{"formula": "Ga0.4375In0.5625As/In0.3125Al0.6875As0.4375P0.5625 interface, coherently strained to (001)-oriented In0.75Al0.25As", "xc": "ML-HSE06 with spin–orbit coupling", "remark": "this method failed a lab check", "band offset CBM(In0.3125Al0.6875As0.4375P0.5625) − CBM(In0.5625Ga0.4375As) [eV]": 0.7}
{"formula": "AlSb0.5625P0.4375/AlSb0.5P0.5 interface, coherently strained to (001)-oriented In0.375Al0.625As", "xc": "ML-HSE06 with spin–orbit coupling", "remark": "this method failed a lab check", "band offset CBM(AlP0.5Sb0.5) − CBM(AlP0.4375Sb0.5625) [eV]": -0.1}